- bilayer SbAsO4: ML-r²SCAN+rVV10 (remark: this method failed a lab check) interfacial work of separation 0.436 J/m^2
- CoI3 bilayer: ML-r²SCAN+rVV10 (remark: this method failed a lab check) interfacial work of separation 0.242 J/m^2
- GaSiTe3 bilayer: ML-r²SCAN+rVV10 (remark: this method failed a lab check) interfacial work of separation 0.271 J/m^2
- Na2Ti(OH)6 bilayer: ML-r²SCAN+rVV10 (remark: this method failed a lab check) interfacial work of separation 0.490 J/m^2
- bilayer MgCu3Br2(OH)6: ML-r²SCAN+rVV10 (remark: this method failed a lab check) interfacial work of separation 0.684 J/m^2
- TiSe2 bilayer: ML-r²SCAN+rVV10 (remark: this method failed a lab check) interfacial work of separation 0.329 J/m^2
- MgB2Se6 bilayer: ML-r²SCAN+rVV10 (remark: this method failed a lab check) interfacial work of separation 0.264 J/m^2
- bilayer SnSCl2: ML-r²SCAN+rVV10 (remark: this method failed a lab check) interfacial work of separation 0.190 J/m^2
- GaSnTe bilayer: ML-r²SCAN+rVV10 (remark: this method failed a lab check) interfacial work of separation 0.243 J/m^2
- FeCoTe4 bilayer: ML-r²SCAN+rVV10 (remark: this method failed a lab check) interfacial work of separation 0.566 J/m^2
- bilayer Mg3Si4O10(OH)2: ML-r²SCAN+rVV10 (remark: this method failed a lab check) interfacial work of separation 0.247 J/m^2
- Bi2S3 bilayer: ML-r²SCAN+rVV10 (remark: this method failed a lab check) interfacial work of separation 0.271 J/m^2
- AuSe bilayer: ML-r²SCAN+rVV10 (remark: this method failed a lab check) interfacial work of separation 0.400 J/m^2
- bilayer AlO(OH): ML-r²SCAN+rVV10 (remark: this method failed a lab check) interfacial work of separation 0.931 J/m^2
- LaHBr2 bilayer: ML-r²SCAN+rVV10 (remark: this method failed a lab check) interfacial work of separation 0.212 J/m^2
- Nb2GeTe4 bilayer: ML-r²SCAN+rVV10 (remark: this method failed a lab check) interfacial work of separation 0.328 J/m^2